Estimates, from a fitted model

# ML-estimated bulk modulus [GPa]
CeMg2 | 37.7
FeCo4As3O12 | 105
K1.36Na0.64MgC2O6 | 56
VFe2BiO6 | 102
Sr(WO3)2 | 112
As0.2Sb0.8 | 41.9
BaMn2Al9 | 73
Fe1.7Mg0.3SiO4 | 148